Estimates, from a fitted model

# ML-estimated Debye temperature [K]; ML-estimated modulus of compression [gigapascals]; ML-estimated thermal conductivity [W/(m K)]; ML-estimated volume per atom [Å³]
Nd4Mn6O: 246 71 2.0 19.60
SrCd3Ni2P4: 282 77 15 18.88
Au2Ti2Sb2OF2: 186 66 1.5 17.34
TiAu3 (Pm-3m): 217 164 22 16.52
LuCdGa4: 253 72 20 19.38
LaGe2Rh2: 314 115 18 18.39
Gd6Co2B: 198 53 2.5 23.7
Zn1.83Pd0.17: 313 91 59 14.69